# Properties predicted by machine learning (not first-principles results)

Crystal & Symmetry & Theory & Bulk modulus [GPa] \\
\hline
Mg2PdPt9 & P4/mmm & ML-r2SCAN & 221 \\